Estimates for ideal, clean interfaces

estimated r²SCAN+rVV10 gives a cubic Sc3InN(110)/body-centered tetragonal In(101) junction a work of separation of 1.85 J/m². estimated r²SCAN+rVV10 gives a cubic Fe(111)/cubic CoSi(111) junction a work of separation of 3.74 J/m². estimated r²SCAN+rVV10 predicts that a tetragonal Nb5Ge3(110)/cubic Laves phase HfMo2(110) junction has a work of separation of 5.01 J/m². estimated r²SCAN+rVV10 predicts that a bcc Na(111)/α-Ti2Se(010) junction has a work of separation of 1 J/m².